ML estimates for possibly hypothetical materials (not simulated directly).

With ML-r2SCAN meta-GGA, we obtain for tapiolite-(Mn) (manganese tantalate) an electronic permittivity by r2SCAN of 5.25.